Estimated by a model fitted to DFT

- P21/m Nb2Se3(10-1) deposited on Fm-3m CeO2(111): ML-estimated r²SCAN+rVV10 (remark: this method failed a lab check: work of separation) ideal work of separation 0.6 J/m²
- P-62m TaN(10-11) deposited on P-31m BaSb2O6(10-12): ML-estimated r²SCAN+rVV10 (remark: this method failed a lab check: work of separation) ideal work of separation 2.8 J/m²
- Pm-3m TiRu(111) on I4/mmm MoSi2(001): ML-estimated r²SCAN+rVV10 ideal work of separation 4.9 J/m²
- TiN(001) on top of LiAlO2(100): ML-estimated r²SCAN+rVV10 (remark: this method failed a lab check: a work of adhesion's change between two substrates) ideal work of separation 0.8 J/m²
- Pm-3m Pd3Sn(111) deposited on I4/mcm Ta5Si3(110): ML-estimated r²SCAN+rVV10 ideal work of separation 3.8 J/m²
- Pm-3m Ni3Si(111) deposited on P63/mmc K3As(0001): ML-estimated r²SCAN+rVV10 (remark: this method failed a lab check: work of separation) ideal work of separation 0.9 J/m²
- Cr(110) on top of diamond-structured C(001): ML-estimated r²SCAN+rVV10 (remark: this method failed its lab check) ideal work of separation 3.9 J/m²
- RuAl(110) on top of ZrN(001): ML-estimated r²SCAN+rVV10 (remark: this method has passed no lab check, and failed one on pairs that react) ideal work of separation 3 J/m²
- C2/m TaSb2(001) deposited on Cmcm ZrSi(010): ML-estimated r²SCAN+rVV10 ideal work of separation 2.9 J/m²
- I41/amd YSi2(101) deposited on I4/mmm NbPd3(001): ML-estimated r²SCAN+rVV10 ideal work of separation 3.8 J/m²
- Pm-3m Ti3InN(100) deposited on P6/mmm ThNi2(10-11): ML-estimated r²SCAN+rVV10 ideal work of separation 3.1 J/m²
- Fd-3m HfW2(100) deposited on Pm-3m YPd3(100): ML-estimated r²SCAN+rVV10 ideal work of separation 4.7 J/m²
- Pm-3m RuAl(100) deposited on P42/mnm MnF2(100): ML-estimated r²SCAN+rVV10 (remark: this method failed a lab check: work of separation) ideal work of separation 1.4 J/m²
- Fddd TiGe2(010) deposited on Im-3m Cs(111): ML-estimated r²SCAN+rVV10 ideal work of separation 1 J/m²
- Al3Sc(111) on top of MoC(10−10): ML-estimated r²SCAN+rVV10 (remark: this method has passed no lab check, and failed one on pairs that react) ideal work of separation 3.6 J/m²
- Fm-3m InTe(100) deposited on Pm-3m TiIr3(100): ML-estimated r²SCAN+rVV10 ideal work of separation 2.4 J/m²
- Cmcm ZrGe2(010) deposited on Pnma Ir2Si(001): ML-estimated r²SCAN+rVV10 ideal work of separation 3.5 J/m²
- P4/mbm Ta3B2(100) on I4/mmm Bi2O2Se(103): ML-estimated r²SCAN+rVV10 (remark: this method failed a lab check: work of separation) ideal work of separation 2.5 J/m²
- Pm-3m ScPd3(110) deposited on I4/mmm Gd2BiO2(101): ML-estimated r²SCAN+rVV10 ideal work of separation 1.9 J/m²
- Pm-3m Ti3AlN(100) on R-3 La4Ti3O12(0001): ML-estimated r²SCAN+rVV10 (remark: this method failed a lab check: work of separation) ideal work of separation 1.6 J/m²
- P21/m HfTe3(001) deposited on P42/mnm CoF2(100): ML-estimated r²SCAN+rVV10 (remark: this method failed a lab check: work of separation) ideal work of separation 0.3 J/m²
- Pm-3m ScPt(110) deposited on I41md TaP(103): ML-estimated r²SCAN+rVV10 ideal work of separation 2.4 J/m²
- Fm-3m HgPo(110) deposited on I41/amd Sn(100): ML-estimated r²SCAN+rVV10 ideal work of separation 0.9 J/m²
- Pm-3m SrHg(100) deposited on Cmcm La3TaO7(001): ML-estimated r²SCAN+rVV10 (remark: this method failed a lab check: work of separation) ideal work of separation 0.9 J/m²